Surrogate-model predictions

{"formula": "orthorhombic PdGe(011)/perovskite YCrO3(001) junction", "xc": "ML-r2SCAN+rVV10", "remark": "this method failed a lab check: work of separation", "work of separation [J/m²]": 1.28}
{"formula": "CaF2(110) (fluorite type) with a Ca(111) overlayer", "xc": "ML-r2SCAN+rVV10", "remark": "this method failed a lab check: a work of adhesion's change between two substrates", "work of separation [J/m²]": 0.63}
{"formula": "scheelite-type SrZnF4(001)/tetragonal Bi2OS2(001) junction", "xc": "ML-r2SCAN+rVV10", "work of separation [J/m²]": 0.64}
{"formula": "R-3m SnSb2Te4(0001) on Pnma LaRhO3(110)", "xc": "ML-r2SCAN+rVV10", "work of separation [J/m²]": 0.78}
{"formula": "HfN(001) (rock salt type) with a Pd(111) overlayer", "xc": "ML-r2SCAN+rVV10", "remark": "this method has passed no lab check, and failed one on pairs that react", "work of separation [J/m²]": 4.24}
{"formula": "P4/mmm CuAu(001) on I4/mmm Ba2PbO4(001)", "xc": "ML-r2SCAN+rVV10", "remark": "this method failed a lab check: work of separation", "work of separation [J/m²]": 1.56}
{"formula": "P63/mmc Lu(10-11) on F-43m YNiSb(100)", "xc": "ML-r2SCAN+rVV10", "remark": "this method failed a lab check: work of separation", "work of separation [J/m²]": 2.5}
{"formula": "hexagonal NbN(10-10)/cubic BaMoO3(111) junction", "xc": "ML-r2SCAN+rVV10", "work of separation [J/m²]": 2.98}
{"formula": "cubic CoSi2(111)/hexagonal YB2(10-11) junction", "xc": "ML-r2SCAN+rVV10", "work of separation [J/m²]": 2.61}
{"formula": "F-43m GaAs(110) on Fm-3m Rb2O(110)", "xc": "ML-r2SCAN+rVV10", "work of separation [J/m²]": 0.48}
{"formula": "anti-ThCr2Si2-type Gd2BiO2(101)/tetragonal TiH2(112) junction", "xc": "ML-r2SCAN+rVV10", "work of separation [J/m²]": 1.41}
{"formula": "cubic C(110)/rhombohedral RbHoO2(0001) junction", "xc": "ML-r2SCAN+rVV10", "work of separation [J/m²]": 0.44}
{"formula": "P-6m2 TaN(10-10) on P4/mmm NbIr(101)", "xc": "ML-r2SCAN+rVV10", "work of separation [J/m²]": 3.18}
{"formula": "cubic ErNiSb(110)/cubic YNiBi(110) junction", "xc": "ML-r2SCAN+rVV10", "work of separation [J/m²]": 2.8}
{"formula": "TiSi2(001) (Cmcm)/tetragonal MgF2(110) junction", "xc": "ML-r2SCAN+rVV10", "remark": "this method failed a lab check: work of separation", "work of separation [J/m²]": 0.47}
{"formula": "cubic SrF2(111)/trigonal ThCu2P2(0001) junction", "xc": "ML-r2SCAN+rVV10", "work of separation [J/m²]": 0.79}